S2CrAl [P4/mmm], (110) surface by ML-DFT-r2SCAN => γ_surf 0.4 J/m²